Estimates, from a fitted model

Columns: ML-estimated elastic constant c44 [gigapascals]; ML-estimated modulus of rigidity [GPa]; ML-estimated temperature of fusion [K]; ML-estimated enthalpy of formation [eV per atom]
Ne0.9Tb0.1, 2.08, 3.3, 75, -1.3
PbBr2F8, 8.9, 7.5, 360, -1.3
Fe1.92Ti1.08O4, 45.8, 48, 1700, -2.3
K3I11C2, 5.5, 4.3, 540, -0.45
Ho2O2Te, 25.3, 44, 2300, -3.3
NbMnV, 67, 68, 1800, -0.13
Yb2Si2Te7, 13.3, 14, 1100, -0.76
Ba6ErAgGe4, 16.2, 19, 1400, -0.66
Cs3TlH6 (I4/mmm), 5.4, 7.0, 600, -0.22
LaIrO3, 60, 60, 2000, -2.3
HoNi2B2P, 85, 90, 1900, -0.79
Mn3Tl8Hg2Br18, 7.4, 8, 630, -0.9
EuTi0.87Nb0.13O3, 102, 90, 2100, -3.4
NbPb2, 23.4, 28, 1100, 0.02
Na2MoF6, 20.5, 18, 950, -2.9
GdV2, 21.6, 26, 1500, 0.02
Ba2YCuAu6, 21.6, 22, 1400, -0.64
Sr0.0099Pb0.9801O, 15.3, 16, 1100, -1.2
C2Fe2Zr, 97, 100, 2000, -0.38
Ge0.4Sb0.6, 29.3, 21, 670, 0.00
Sr0.02Ca0.98S, 37.2, 42, 2700, -2.5
NaMn3ICl6, 8.7, 10, 830, -1.5
TiC0.8645N0.0455, 181, 190, 3100, -1.0
ZrC0.188Ag0.752, 48.7, 47, 1700, -0.37